## Au4InMg2Y [#166]
ML-r2SCAN meta-GGA results
predicted electronic band gap: 0.00 eV

## Ag2ZnSnTe4 [I-4], Hf on Zn's site
ML-r²SCAN+rVV10 with HSE06 band edges results
remark: further charges may be stable
transition level ε(0/-) measured from the VBM: 1.08 eV

## ordered CuTe0.25Se0.75 [#31], (0 1 0) surface plane
ML-r²SCAN+rVV10 results
surface energy: 0.46 J m⁻²

## antimony(III) phosphate [#11], O-site Se, at the defect's most favorable μ limit
ML-r²SCAN+rVV10 with HSE06 band edges results
remark: further charges may be stable
formation energy with the Fermi level at midgap: 1.01 eV

## BaCa2Pd2 [#71]
ML-r2SCAN meta-GGA results
shear modulus of elasticity: 17.0 GPa

## Os(0001)/MoO2(−101)
ML-r²SCAN+rVV10 results
remark: this method failed a lab check
ideal work of separation: 2.10 J m⁻²

## film of F-43m CdS(100) on Pnma SrZrO3(101)
ML-r²SCAN+rVV10 with HSE06 band edges results
barrier height for holes going from CdS to SrZrO3: 1.03 eV

## monoclinic erbium oxyhydroxide
ML-r²SCAN and HSE06 results
static dielectric constant κ: 13.9

## C3F3Ho2N6Tb [#63]
ML-r2SCAN meta-GGA results
bulk elastic modulus: 116 GPa

## R-3m CuAlO2(01-12) on P6/mmm VB2(10-11)
ML-r²SCAN+rVV10 results
remark: this method failed a lab check
ideal work of separation: 1.34 J m⁻²

## glassy SrO–Ta2O5–SiO2 (62.4 mol% SrO, 15.6 mol% Ta2O5, 22 mol% SiO2)
ML-r2SCAN meta-GGA results
remark: a learned potential made the glass
formation energy per atom (ΔEf): -3.18 eV per atom

## Rb2HAsO4 [P-1], temperature: 300
ML-r2SCAN meta-GGA results
direction-averaged phonon thermal conductivity of the isotopically pure crystal at 300 K from the Boltzmann transport equation with r2SCAN: 0.77 W/m·K

## Al0.8125Ga0.1875N/In0.0625Al0.25Ga0.6875N interface, (0001) orientation, at the in-plane lattice constant of GaN
ML-HSE06+SOC results
remark: this method failed a lab check
barrier height for electrons going from Al0.8125Ga0.1875N to In0.0625Al0.25Ga0.6875N: -0.92 eV

## Cmcm BaPd(010)/Fm-3m CaO(100) interface
ML-r²SCAN+rVV10 with HSE06 band edges results
remark: this method failed a lab check
n-type barrier height: 1.50 eV

## HfSnSe4 [P2/c], (001) surface, from the bulk band edges
ML-HSE06 hybrid DFT results
ionization potential (IP): 6.25 eV

## In8V7O28(PO4) [Cmm2], (010) surface
ML-r2SCAN meta-GGA results
ionization potential (IP): 7.78 eV

## Ni3TeO6-type Mn2O6SbSc
ML-r2SCAN meta-GGA results
optical dielectric constant calculated with r2SCAN: 4.34

## monolayer GeS on Sb(01-12)
ML-r²SCAN+rVV10 results
work of separation without relaxation: 0.40 J m⁻²

## cobalt monocarbide [#216], vacancy-mediated Co self-diffusion, path: the easiest
ML-r²SCAN on a learned potential's paths results
Em: 1.95 eV

## B2CaCu2 [#70], (1 1 1) surface plane
ML-RPBE results
hydrogen adsorption energy calculated with the RPBE functional: -0.63 eV

## In0.6875Al0.3125As/In0.375Al0.625P0.125Sb0.875 interface, (110) orientation, at the in-plane lattice constant of Al0.25Ga0.75Sb
ML-HSE06+SOC results
remark: this method failed a lab check
barrier height for electrons going from In0.6875Al0.3125As to In0.375Al0.625P0.125Sb0.875: 1.09 eV

## Ag9F13Ni [#225]
ML-r2SCAN meta-GGA results
remark: without LO-TO splitting
ω_max(Γ): 436 cm^-1

## BaV2As2 [R3m]
ML-r²SCAN+D4 results
bulk elastic modulus: 63 GPa

## Ir3Ta [#139], interstitial Ir diffusion, path: the easiest
ML-r²SCAN on a learned potential's paths results
Em: 0.86 eV

## Li2Mg2GaAlN4 [P21]
ML-HSE06 hybrid DFT results
predicted electronic band gap: 4.08 eV

## AsCuMg [#62], Mg-site Li
ML-r²SCAN with HSE06 band edges results
remark: further charges may be stable
transition level ε(0/-) measured from the VBM: 0.01 eV

## 1L MoTe2 in contact with NiAl(110)
ML-r²SCAN+rVV10 with HSE06 band edges results
remark: this method failed a lab check
n-type barrier height: 0.54 eV

## NiSi2 on α-Ga2O3(0001)
ML-r2SCAN meta-GGA results
areal energy density of the interface: -0.67 J m⁻²

## ordered HfNiMoSe0.5S4.5 [#19]
ML-r²SCAN+rVV10 results
shear modulus of elasticity: 27.8 GPa

## YAs/AlGaN2(10-10) metal-semiconductor junction
ML-r²SCAN with HSE06 band edges results
remark: this method failed a lab check
n-type barrier height: 1.91 eV

## MgS/GaSb interface, (001) orientation, at the in-plane lattice constant of InP
ML-HSE06+SOC results
remark: this method failed a lab check
barrier height for holes going from MgS to GaSb: -2.49 eV

## Ag2BiInS4 [C2]
ML-r²SCAN and r²SCAN+rVV10 results
high-frequency dielectric constant ε∞: 9.3